{"compound": "LaOF", "space_group": "P4/nmm", "system": "sulfur-on-fluorine substitution (S_F), Δμ at the growth limit of lowest defect ΔHf", "method": "ML-r²SCAN with HSE06 band edges", "remark": "further charges may be stable", "midgap formation energy [eV]": 0.98}
{"compound": "TmKO2", "space_group": "R-3m", "system": "thulium self-interstitial (Tm_i), Δμ at the growth limit of lowest defect ΔHf", "method": "ML-r²SCAN with HSE06 band edges", "remark": "further charges may be stable", "midgap formation energy [eV]": 4.54}
{"compound": "LaSb3O9", "space_group": "Cmcm", "system": "sulfur-on-oxygen substitution (S_O), Δμ at the growth limit of lowest defect ΔHf", "method": "ML-r²SCAN with HSE06 band edges", "remark": "further charges may be stable", "midgap formation energy [eV]": 2.63}
{"compound": "Pt2Y2O7", "space_group": "Fd-3m", "system": "calcium-on-yttrium substitution (Ca_Y)", "method": "an ML model of the study of a defect (r²SCAN+rVV10, against HSE06's band edges, with one trapped carrier's self-interaction removed)", "remark": "further charges may be stable", "E_f(defect) at EF = (EV + EC)/2 for the most favorable chemical potentials [eV]": -0.06}
{"compound": "Mg3Zn2O5", "space_group": "I4/mmm", "system": "interstitial H", "method": "an ML model of the study of a defect (r²SCAN, against HSE06's band edges)", "remark": "further charges may be stable", "E_f(defect) at EF = (EV + EC)/2 for the most favorable chemical potentials [eV]": 1.64}
{"compound": "K2InHF2S2", "space_group": "C2221", "system": "oxygen-on-fluorine substitution (O_F)", "method": "an ML model of the study of a defect (r²SCAN+rVV10, against HSE06's band edges, with one trapped carrier's self-interaction removed)", "remark": "further charges may be stable", "E_f(defect) at EF = (EV + EC)/2 for the most favorable chemical potentials [eV]": 1.45}
{"compound": "CdSi5Ag4Te3S7", "space_group": "Fm-3m", "system": "sulfur self-interstitial (S_i), Δμ at the growth limit of lowest defect ΔHf", "method": "ML-r²SCAN+rVV10 with HSE06 band edges", "remark": "further charges may be stable", "midgap formation energy [eV]": 1.45}
{"compound": "CsSr4YAs4", "space_group": "Cc", "system": "Mg on Y's site, in the growth that favours it most", "method": "ML-r²SCAN+rVV10 with HSE06 band edges", "remark": "further charges may be stable", "midgap formation energy [eV]": 0.57}
{"compound": "GaTlP2", "space_group": "P-4m2", "system": "tungsten-on-thallium substitution (W_Tl)", "method": "an ML model of the study of a defect (r²SCAN, against HSE06's band edges)", "remark": "further charges may be stable", "E_f(defect) at EF = (EV + EC)/2 for the most favorable chemical potentials [eV]": 2.90}
{"compound": "WBaO4", "space_group": "I41/a", "system": "niobium-on-tungsten substitution (Nb_W), Δμ at the growth limit of lowest defect ΔHf", "method": "ML-r²SCAN with HSE06 band edges", "remark": "further charges may be stable", "midgap formation energy [eV]": 0.76}
{"compound": "V3Rb5O10", "space_group": "P41212", "system": "rubidium self-interstitial (Rb_i), Δμ at the growth limit of lowest defect ΔHf", "method": "ML-r²SCAN with HSE06 band edges", "remark": "further charges may be stable", "midgap formation energy [eV]": -0.25}
{"compound": "Ta2BaSe2S2", "space_group": "Pmm2", "system": "sulfur vacancy (V_S), Δμ at the growth limit of lowest defect ΔHf", "method": "ML-r²SCAN+rVV10 with HSE06 band edges", "remark": "further charges may be stable", "midgap formation energy [eV]": 1.83}
{"compound": "Ge4SeS3", "space_group": "P-1", "system": "C on S's site, in the growth that favours it most", "method": "ML-r²SCAN+rVV10 with HSE06 band edges", "remark": "further charges may be stable", "midgap formation energy [eV]": 2.65}
{"compound": "Pb2NbO8Se2Cl", "space_group": "P21", "system": "copper in an interstitial position (Cu_i), Δμ at the growth limit of lowest defect ΔHf", "method": "ML-r²SCAN with HSE06 band edges", "remark": "further charges may be stable", "midgap formation energy [eV]": 0.75}
{"compound": "ordered Mg0.5Hg0.25Zn0.25S", "space_group": "I-42m", "system": "holmium-on-mercury substitution (Ho_Hg), Δμ at the growth limit of lowest defect ΔHf", "method": "ML-r²SCAN with HSE06 band edges", "remark": "further charges may be stable", "midgap formation energy [eV]": 0.83}
{"compound": "RuZnSr2F11", "space_group": "I41md", "system": "zinc vacancy (V_Zn), Δμ at the growth limit of lowest defect ΔHf", "method": "ML-r²SCAN with HSE06 band edges", "remark": "further charges may be stable", "midgap formation energy [eV]": 3.04}
{"compound": "ordered Hg0.25Zn0.75Se", "space_group": "Pmn21", "system": "lithium-on-zinc substitution (Li_Zn)", "method": "an ML model of the study of a defect (r²SCAN+rVV10, against HSE06's band edges, with one trapped carrier's self-interaction removed)", "remark": "further charges may be stable", "E_f(defect) at EF = (EV + EC)/2 for the most favorable chemical potentials [eV]": 0.07}
{"compound": "Cd2MgAs2", "space_group": "P-3m1", "system": "hydrogen in an interstitial position (H_i), Δμ at the growth limit of lowest defect ΔHf", "method": "ML-r²SCAN with HSE06 band edges", "remark": "further charges may be stable", "midgap formation energy [eV]": 1.41}
{"compound": "Cd2BiO2(AsO4)", "space_group": "Cmc21", "system": "Bi on Cd's site, in the growth that favours it most", "method": "ML-r²SCAN with HSE06 band edges", "remark": "further charges may be stable", "midgap formation energy [eV]": -0.02}
{"compound": "Mg2Al2O5", "space_group": "Fmmm", "system": "O vacancy, in the growth that favours it most", "method": "ML-r²SCAN with HSE06 band edges", "remark": "further charges may be stable", "midgap formation energy [eV]": 0.79}
{"compound": "BaGeF6", "space_group": "R-3m", "system": "cesium-on-barium substitution (Cs_Ba), Δμ at the growth limit of lowest defect ΔHf", "method": "ML-r²SCAN with HSE06 band edges", "remark": "further charges may be stable", "midgap formation energy [eV]": -0.84}
{"compound": "Mg2SiO4", "space_group": "Cmc21", "system": "sodium in an interstitial position (Na_i), Δμ at the growth limit of lowest defect ΔHf", "method": "ML-r²SCAN with HSE06 band edges", "remark": "further charges may be stable", "midgap formation energy [eV]": 4.76}
{"compound": "FeLiSeS", "space_group": "Pna21", "system": "iron-on-selenium antisite (Fe_Se), Δμ at the growth limit of lowest defect ΔHf", "method": "ML-r²SCAN+rVV10 with HSE06 band edges", "remark": "further charges may be stable", "midgap formation energy [eV]": 2.50}
{"compound": "CuYO2", "space_group": "R-3m", "system": "bromine-on-oxygen substitution (Br_O), Δμ at the growth limit of lowest defect ΔHf", "method": "ML-r²SCAN with HSE06 band edges", "remark": "further charges may be stable", "midgap formation energy [eV]": 2.73}